Predictions of a model fitted to DFT for known or invented materials (not simulated directly):

Calculations on Ca_{i} diffusion in cubic Ca3Ge (Pm-3m, No. 221) (path: the easiest) with ML-r²SCAN on a learned potential's paths yield a migration barrier of 0.01 eV.

With ML-HSE06 on a learned potential's paths, we obtain for Sr migration by the interstitial mechanism in Sr2CrNbS6 (C2/m) (charge: 2, path: the easiest) a migration barrier of 1.00 eV.

Calculations on chromium vacancy migration in monoclinic CrIn3KRb3S16Zr4 (P2/m, No. 10) (ion charge: 2, path: the easiest) with ML-HSE06 on a learned potential's paths yield a migration barrier of 1.73 eV.

With ML-r²SCAN on a learned potential's paths, we obtain for Bi_{i} diffusion in cubic BiFe3Pd (Pm-3m, No. 221) (path: the easiest) a migration barrier of 0.38 eV.

With ML-r²SCAN on a learned potential's paths, we obtain for oxygen vacancy migration in cubic Ca6O8Zr (Fm-3m, No. 225) (ion charge: -2, path: the easiest) a migration barrier of 2.03 eV.

Calculations on Mg_{i} diffusion in orthorhombic MgN2Zr (Pna2_1, No. 33) (ion charge: 2, path: the easiest) with ML-r²SCAN on a learned potential's paths yield a migration barrier of 0.76 eV.

Calculations on oxygen vacancy migration in perovskite lutetium nickelate (Pnma, No. 62) (path: the easiest) with ML-r²SCAN+U on a learned potential's paths yield a migration barrier of 0.87 eV.

Calculations on copper vacancy migration in hexagonal copper monoxide (CuO) (P6_3mc, No. 186) (ion charge: 2, path: the easiest) with ML-r²SCAN on a learned potential's paths yield a migration barrier of 0.64 eV.

With ML-r²SCAN+rVV10 on a learned potential's paths, we obtain for calcium vacancy migration in zincblende calcium monotelluride (ion charge: 2, path: the easiest) a migration barrier of 0.55 eV.

With ML-r²SCAN+rVV10 on a learned potential's paths, we obtain for Te migration by the interstitial mechanism in NiGa2Te4 (P41) (path: the easiest) a migration barrier of 0.26 eV.

Calculations on oxygen vacancy migration in cubic In2NOSc6 (Fm-3m, No. 225) (path: the easiest) with ML-r²SCAN on a learned potential's paths yield a migration barrier of 3.53 eV.

With ML-HSE06 on a learned potential's paths, we obtain for O migration by the vacancy mechanism in SnO (P4/nmm) (charge: -2, path: the easiest) a migration barrier of 1.09 eV.

With ML-r²SCAN on a learned potential's paths, we obtain for As_{i} diffusion in tetragonal AgAs (I4_1md, No. 109) (path: the easiest) a migration barrier of 0.25 eV.

With ML-HSE06 on a learned potential's paths, we obtain for Li_{i} diffusion in orthorhombic KLiMo3O10 (Pnma, No. 62) (ion charge: 1, path: the easiest) a migration barrier of 0.51 eV.

Calculations on Zn migration by the vacancy mechanism in ZnV2O6 (P4/ncc) (charge: 2, path: the easiest) with ML-r²SCAN on a learned potential's paths yield a migration barrier of 0.94 eV.

Calculations on Se migration by the vacancy mechanism in HfSi3Se8 (P1) (charge: -2, path: the easiest) with ML-HSE06 on a learned potential's paths yield a migration barrier of 1.12 eV.

With ML-r²SCAN+U on a learned potential's paths, we obtain for oxygen vacancy migration in monoclinic FeO6Sr2Ta (P2_1/c, No. 14) (ion charge: -2, path: the easiest) a migration barrier of 0.82 eV.

Calculations on calcium vacancy migration in tetragonal calcium difluoride (CaF2) (P4_2/mnm, No. 136) (ion charge: 2, path: the easiest) with ML-r²SCAN on a learned potential's paths yield a migration barrier of 1.23 eV.

Calculations on carbon vacancy migration in orthorhombic C4Ge6N8Si3 (Pbam, No. 55) (path: the easiest) with ML-r²SCAN on a learned potential's paths yield a migration barrier of 2.24 eV.

Calculations on Cu_{i} diffusion in rhombohedral CuO2Y (R-3m, No. 166) (ion charge: 1, path: the easiest) with ML-r²SCAN on a learned potential's paths yield a migration barrier of 0.40 eV.

With ML-r²SCAN on a learned potential's paths, we obtain for B migration by the vacancy mechanism in NbB12 (Fm-3m) (path: the easiest) a migration barrier of 1.29 eV.

With ML-r²SCAN on a learned potential's paths, we obtain for Rh migration by the interstitial mechanism in SmMgRh (P-62m) (path: the easiest) a migration barrier of 0.65 eV.

With ML-HSE06 on a learned potential's paths, we obtain for oxygen vacancy migration in tetragonal ordered Ba0.875Sr0.125TiO3 (I4mm, No. 107) (ion charge: -2, path: the easiest) a migration barrier of 0.61 eV.

Calculations on phosphorus vacancy migration in monoclinic In5P3S3 (Cm, No. 8) (ion charge: 1, path: the easiest) with ML-HSE06 on a learned potential's paths yield a migration barrier of 1.47 eV.

Calculations on As migration by the interstitial mechanism in TeAsPt2Au4 (P21/c) (path: the easiest) with ML-HSE06 on a learned potential's paths yield a migration barrier of 0.61 eV.

With ML-r²SCAN on a learned potential's paths, we obtain for yttrium vacancy migration in rhombohedral Hf6MgO16Y2 (R-3, No. 148) (ion charge: 1, path: the easiest) a migration barrier of 2.52 eV.

Calculations on Nd_{i} diffusion in monoclinic NdO9V3 (P2_1/m, No. 11) (ion charge: 3, path: the easiest) with ML-r²SCAN on a learned potential's paths yield a migration barrier of 2.13 eV.

With ML-HSE06 on a learned potential's paths, we obtain for magnesium vacancy migration in orthorhombic Mg2NiO9Sb2Sr (Pmmn, No. 59) (ion charge: 2, path: the easiest) a migration barrier of 2.02 eV.

With ML-r²SCAN on a learned potential's paths, we obtain for Ba_{i} diffusion in hexagonal BaGaGe (P6_3/mmc, No. 194) (path: the easiest) a migration barrier of 0.56 eV.

Calculations on lead vacancy migration in orthorhombic MnO6PbPt (Cmcm, No. 63) (ion charge: 3, path: the easiest) with ML-r²SCAN on a learned potential's paths yield a migration barrier of 2.32 eV.

With ML-r²SCAN on a learned potential's paths, we obtain for Ga_{i} diffusion in cubic CoGa3P4Te (F-43m, No. 216) (ion charge: 3, path: the easiest) a migration barrier of 0.74 eV.

With ML-r²SCAN on a learned potential's paths, we obtain for hydrogen vacancy migration in triclinic BeHPO4·H2O (P1, No. 1) (ion charge: 2, path: the easiest) a migration barrier of 0.76 eV.